Surrogate-model predictions for materials that may not exist

Within ML-r²SCAN+rVV10, SrCdSnTeSF2 (P3) is found to have a distance to the next valence band of 0.708 eV.

CsVF<sub>6</sub> (R-3, #148) was studied in ML-r2SCAN, where its distance to the next valence band equals 0.003 eV.

CsCdScSeS<sub>2</sub> (Cmcm, #63) was studied in ML-r2SCAN, where its distance to the next valence band equals 0.060 eV.

Sr<sub>8</sub>Hf<sub>2</sub>Ag<sub>2</sub>O<sub>11</sub> (I4/mmm, #139) was studied in ML-r2SCAN, where its distance to the next valence band equals 0.647 eV.